Estimated by a model fitted to DFT

Within estimated r²SCAN+rVV10, Nb21S8(100) on DyH2(111) is found to have a work of interfacial separation of 1.87 J m⁻².
Within estimated r²SCAN+rVV10, YPt2(111) on MgI2(0001) (remark: this method failed a lab check: work of separation) is found to have a work of interfacial separation of 0.55 J m⁻².